ML estimates (not first-principles results).

When the Td-WTe₂/monolayer h-BN junction is calculated with ML-r²SCAN+rVV10 with HSE06 band edges (remark: this method failed a lab check), the Schottky barrier Φn is 3.49 eV. We ran ML-r²SCAN+rVV10 with HSE06 band edges on the Co(0001)/monolayer SnO junction (remark: this method failed a lab check) and found that its Schottky barrier Φn is 1.58 eV. We ran ML-r²SCAN+rVV10 with HSE06 band edges on the VTe₂/monolayer ZrS₃ junction (remark: this method failed a lab check) and found that its Schottky barrier Φn is 0.27 eV. We ran ML-r²SCAN+rVV10 with HSE06 band edges on monolayer arsenene on Ir(100) (remark: this method failed a lab check) and found that its Schottky barrier Φn is 0.95 eV.